Crystal & Space group & Theory & Remark & Result \\
\hline
non-crystalline 58.6B$_2$O$_3$–13.8Al$_2$O$_3$–19TiO$_2$–8.6SiO$_2$ (mol%) & - & ML-r2SCAN+rVV10 & a learned potential made the glass & mass density (ρ) 2.2 g/cc \\
YScO$_3$–Ba$_{0.5}$Sr$_{0.5}$HfO$_3$ heterointerface, (001) orientation, at the in-plane lattice constant of NdGaO$_3$ & - & an ML model of a dielectric-dependent hybrid with spin–orbit coupling & this method failed a lab check & E$_c$(Ba$_{0.5}$Sr$_{0.5}$HfO$_3$) - E$_c$(YScO$_3$) -1.3 eV \\
LaAl$_{12}$In$_2$Pd$_8$ (012) surface & #24 & ML-DFT (r2SCAN) & - & work function 4.2 eV \\
Sr$_3$Mo$_2$O$_9$ (02-21) surface & #167 & ML-DFT (r2SCAN) & - & γ$_{surf}$ 0.5 J/m2 \\